Machine-learning estimates, not calculations

R3m GeTe(11-20) on I-42m Cu2ZnGeSe4(101); estimated r²SCAN+rVV10; work of separation (WoS) 0.57 J/m2